Surrogate-model predictions

{"formula": "HfO2", "sg": "Pca2_1", "case": "W_i diffusion, polar orthorhombic, q=+3", "xc": "surrogate r2SCAN meta-GGA", "migration barrier [eV]": 2.83}
{"formula": "Y2O3", "sg": "Ia-3", "case": "As_i diffusion, bixbyite, q=+1", "xc": "ML-estimated r2SCAN meta-GGA", "migration barrier [eV]": 1.06}
{"formula": "BeO", "sg": "P6_3mc", "case": "Pt_i diffusion, wurtzite, q=0", "xc": "estimated r2SCAN meta-GGA", "migration barrier [eV]": 0.99}
{"formula": "GaN", "sg": "P63mc", "case": "Lu migration by the vacancy mechanism, wurtzite, on Ga's site, paired with a vacancy of Ga, charge -3", "xc": "surrogate r2SCAN meta-GGA", "migration barrier [eV]": 2.46}